Task: estimate the ML-HSE06 + SOC result for Si0.84375Ge0.15625/Si0.78125Ge0.21875 on Si0.5Ge0.5(110) (remark: this method failed a lab check).
Answer: electron barrier from the first layer into the second 0.04 eV

Q: What does ML-r2SCAN give for Y6PtZn5 [Cmmm]?
A: The formation energy is -0.55 eV/atom.